Machine-learning estimates, not calculations

Compound, Theory, Remark, Work of separation W_sep [J/m2]
Ir(111) in contact with N-terminated Ta₂N(0001), estimated r²SCAN+rVV10, "this method has passed no lab check, and failed one on pairs that react", 2.86
I41md NbAs(103) on Fm-3m ZrN(100), estimated r²SCAN+rVV10, -, 1.78
hexagonal Be(0001) on trigonal GeO₂(10-10), estimated r²SCAN+rVV10, this method failed a lab check: work of separation, 2.63
rhombohedral PtTe(0001) on cubic Pt(111), estimated r²SCAN+rVV10, -, 1.99